Estimates, from a fitted model

Columns: ML-estimated out-of-plane lattice constant [Å]; ML-estimated thermal conductivity [W/(cm K)]; ML-estimated volume per atom [Å^3]; ML-estimated θ_D [kelvins]; ML-estimated melting temperature [K]
Ca3InSe4Cl (I4/mcm), 10.8 0.0099 26.0 240 1442
La0.9Ce0.1 (P63/mmc), 10.7 0.082 37.2 140 1134
CeGe3Mo (P6_3/mmc), 6.6 0.0292 19.04 260 1560
TaZn3Co3As2 (P-62m), 4.92 0.053 13.95 330 1253
SrV2Fe2O8 (I4_1cd), 8.9 0.0246 12.69 400 1604
Mn2.64Fe0.62GeRu0.05 (P63/mmc), 5.5 0.058 13.11 390 1372
HgIn5Te8 (P-42c), 13.0 0.0079 34.6 150 953
Nd2O2(BaNa2) (P-3m1), 13.6 0.072 29.2 180 1221
Na2C3MoSN3 (I4_1/amd), 10.8 0.0275 16.34 270 790
CoAlGe (P4/nmm), 5.4 0.263 14.54 450 1304
Nb3TiSn5 (P6_3/mcm), 7.3 0.0486 20.4 270 1621
NaBe4Sb3 (R-3m), 13.0 0.061 19.72 270 1208
KVZnF6 (P4_2/mnm), 7.4 0.0224 13.75 370 1123
Ba4NbOSb (I4mm), 17.9 0.0058 33.2 170 1280
Co2YPt2 (I4/mmm), 9.0 0.212 15.87 270 1689
KMg4SbO7 (P6_3mc), 12.9 0.0341 11.42 590 2029